According to ML-r²SCAN, BaHfTlI6F3 (P2/c, No. 13) has a B0 of 11.9 GPa.
According to ML-r²SCAN, Sc8As3PS3 (P2_1/m, No. 11) has a B0 of 90 GPa.
According to ML-r²SCAN, Gd3AsO7 (Pnma, No. 62) has a B0 of 153 GPa.
According to ML-r²SCAN, YAl3Co9Pt5 (Amm2, No. 38) has a B0 of 178 GPa.